# Estimates from a network trained on simulations for real and hypothetical materials (not first-principles results)

We ran ML-DFT (r2SCAN) on paired Pd-on-Si and Si-on-Pd antisites in LaPdSi in I4_1md, tetragonal (charge: 0) and found that its close anti-site pair energy is 0.47 eV.
When Sn and Ta on each other's sites in TaSn2 in P6422 (charge: 0) is calculated with ML-DFT (r2SCAN), the close anti-site pair energy is 2.75 eV.
When paired Ni-on-Rh and Rh-on-Ni antisites in LaNiRhSn2 in P4/nmm, tetragonal (charge: 0) is calculated with ML-DFT (r2SCAN), the close anti-site pair energy is 0.34 eV.
We ran ML-DFT (r2SCAN) on paired Fe-on-Si and Si-on-Fe antisites in Fe6Be3Ga2Si5 in P4/mmm, tetragonal (charge: 0) and found that its close anti-site pair energy is 1.70 eV.
When paired Ir-on-Te and Te-on-Ir antisites in Sc6IrTe2 in P-62m, hexagonal (charge: 0) is calculated with ML-DFT (r2SCAN), the close anti-site pair energy is 1.16 eV.
When paired Ag-on-Sb and Sb-on-Ag antisites in TbAgSb2 in Pnma, orthorhombic (charge: 0) is calculated with ML-DFT (r2SCAN), the close anti-site pair energy is 2.03 eV.
When paired Si-on-Te and Te-on-Si antisites in Al16Si8TeSe7 in I-4, tetragonal (charge: 0) is calculated with ML-r2SCAN+rVV10, the close anti-site pair energy is 0.33 eV.
We ran ML-DFT (r2SCAN) on Pm and Tl on each other's sites in Li2PmTl in Fm-3m (charge: 0) and found that its close anti-site pair energy is 2.90 eV.
When paired Nb-on-Fe and Fe-on-Nb antisites in NbFe in Pm-3m, cubic (charge: 0) is calculated with ML-DFT (r2SCAN), the close anti-site pair energy is 1.19 eV.
When paired Sr-on-Bi and Bi-on-Sr antisites in SrMg3Bi4O12 in Cm, monoclinic (charge: 0) is calculated with ML-DFT (r2SCAN), the close anti-site pair energy is 0.71 eV.
We ran ML-r2SCAN+rVV10 on paired Sr-on-S and S-on-Sr antisites in SrCu2S2 in Fddd, orthorhombic (charge: 0) and found that its close anti-site pair energy is 7.22 eV.
We ran ML-DFT (r2SCAN) on paired Co-on-Si and Si-on-Co antisites in CoSi2 in Cmce, orthorhombic (charge: 0) and found that its close anti-site pair energy is 2.94 eV.